Formula  Theory  Remark  Volumetric mass density [g/cm³]
a-In₀.₄₉Te₀.₄Se₀.₁₁  ML-r2SCAN+rVV10  a learned potential made the glass  5.87